Estimates, from a fitted model

# ML-estimated formation enthalpy per atom [eV/atom]
F7K3Ti -3.35
Er-Cd compound ErCd -0.39
Mg-Au compound Mg3Au10 -0.33
HN0.448C0.112 -0.20
KSe2 -0.73
rubidium cadmium chloride Rb2Cd3Cl8 -1.65
Sr0.05Ba0.95F2 -4.18
CsCa4H4N3 -0.80
rubidium barium zirconium chloride Rb2Ba3ZrCl12 -2.60
gadolinium cobalt oxide GdCoO3 -2.59
cesium potassium lanthanum chloride Cs2KLaCl6 -2.47
cadmium silicide CdSi 0.09
LuOF -4.18
chromium chloride CrCl5 (Pbcm) -0.78
CsIBr2 -1.17
Sm2SSe2 (P-3m1) -2.29